Neural-network predictions.

monoclinic Ge1 S1 Tl1(021) surface (C2, monoclinic); ML-r2SCAN+rVV10; specific surface energy: 0.38 J m-2
P-3m1 Ni2In3(10-10) on Fm-3m CaS(100); ML-r2SCAN+rVV10 with HSE06 band edges (remark: this method failed a lab check); electron injection barrier: 1.07 eV